Note: every value here is a machine-learned estimate of the named method's result; none was calculated or measured. Some random noise has been added.

Turning to a complex of interstitial W and Cd on the Si site in zinc-blende GeSi (an ordered alloy), the estimated HSE06 hybrid DFT pair binding energy (positive = bound) for neutral defects amounts to 1.49 eV.
The value we adopt for the estimated HSE06 hybrid DFT binding energy (neutral defects, energy released on pairing) of the (C_Ge + In_Si) complex in zinc blende Si0.5Ge0.5 (F-43m, long-range-ordered alloy) is about 0.88 eV.
Estimated r2SCAN meta-GGA predicts the segregation energy (energy change on moving the dopant from inside the semiconductor to its most stable interface site) for the Fe interstitial in the interfacial region of erbium monosilicide (CrB type)/SiGe(001) (remark: an idealized interface) to be -2.1 eV.
Within estimated r2SCAN+rVV10, the work of separation (relaxed separated slabs minus the joined interface, per unit area, with the impurity on its preferred side) for the platinum(111)-on-Al₂SiO₅(001) (andalusite type) interface carrying S at a coverage of 1/3 ML (remark: this method failed a lab check: a work of adhesion's change between two substrates) comes to 0.8 J/m^2.
With the estimated r2SCAN meta-GGA functional, the bulk-to-interface transfer energy (dopant energy at the best interface site minus that in the semiconductor) for an interstitial Nb atom sitting between the amorphous Sc₀.₉Al₀.₁O₁.₅ film and the silicon(001) surface (remark: an idealized interface; a learned potential made the glass) works out to 0.21 eV.
Estimated HSE06 hybrid DFT attachment energy (one extra neutral interstitial joining a neutral cluster, positive if bound) for the N interstitial attached to the SeV complex in Si: about 4.42 eV.
Evaluating the total complex binding energy (summed formation energies of the neutral constituents minus that of the neutral cluster) for a monovacancy with one Se and three Sb substituted in its first shell in diamond cubic Si (Fd-3m) with estimated HSE06 hybrid DFT gives 7.20 eV.
The binding energy (neutral defects, energy cost of separating the pair) for the Fe-Ru pair (Fe_Ge–Ru_i) in diamond-cubic germanium, according to estimated HSE06 hybrid DFT, is 1.57 eV.
Q: What is the estimated HSE06 hybrid DFT binding energy of the complex (neutral defects, positive = bound) for Bi on F's site next to interstitial Al in CaF2 (Fm-3m)? A: about 3.5 eV.
